{"compound": "amorphous S21Sb41Se38", "method": "ML-r2SCAN+rVV10", "remark": "a learned potential made the glass", "modulus of elasticity [GPa]": 19.3}
{"compound": "AgCuInGaTe4", "space_group": "I-4", "system": "magnesium dopant on a gallium site", "method": "ML-HSE06", "remark": "further charges may be stable", "(−/0) CTL above the VBM [eV]": 0.04}
{"compound": "Pb (001) on top of BaO-terminated BaZrO3 (001)", "method": "ML-r2SCAN+rVV10", "remark": "this method failed a lab check", "separation work [J m-2]": 0.44}
{"compound": "P6/mmm NbAu2(11-20) on C2/c V2Se9(110)", "method": "ML-r2SCAN+rVV10 with HSE06 band edges", "remark": "this method failed a lab check", "n-type barrier height [eV]": 0.89}
{"compound": "HgCdO2 (11-1) (C2/m)/Mg3Nb6O11 (0001) (P-3m1) interface", "method": "ML-r2SCAN+rVV10 with HSE06 band edges", "valence band offset ΔEv (positive if lower in Mg3Nb6O11) [eV]": -1.60}
{"compound": "SrYSe2F", "space_group": "P4/nmm", "method": "ML-r2SCAN", "conduction-band effective mass [m_e]": 0.36}
{"compound": "amorphous Ta46La31Al23 oxide", "method": "ML-r2SCAN", "remark": "a learned potential made the glass", "estimated Eg including tail states [eV]": 4.02}
{"compound": "BaCaAs2O7", "space_group": "P-1", "method": "ML-HSE06", "high-frequency dielectric constant": 2.88}